According to ML-HSE06, on the structure from r2SCAN+rVV10, of the electrons alone, at long wavelengths, Sr2CaP2O8 in #166 has a refraction index of 1.7.